triclinic TlBa2NbO6 (space group No. 2), (101) surface plane, from the bulk band edges by ML-r2SCAN -> ionization energy 4.6 eV
hexagonal Bi6MoO12 (space group No. 189), (21-30) surface plane, from the bulk band edges by ML-HSE06 -> ionization energy 5.6 eV